Q: What does ML-r²SCAN+rVV10 give for cubic ScSb(100) with a monoclinic NbTe<sub>2</sub>(20-1) overlayer?
A: The ΔΦ (NbTe<sub>2</sub> relative to ScSb) is 0.71 eV.